{"formula": "rhombohedral HgP2Se6", "sg": "R3", "xc": "ML-r2SCAN+rVV10 and r2SCAN", "polaron binding energy E_pol (electron) [meV]": 13}
{"formula": "BaV2Se6", "sg": "P-31m", "xc": "ML-r2SCAN+rVV10 shifted to the HSE06 gap", "E_onset (direct absorption, α = 1/μm) [eV]": 0.88}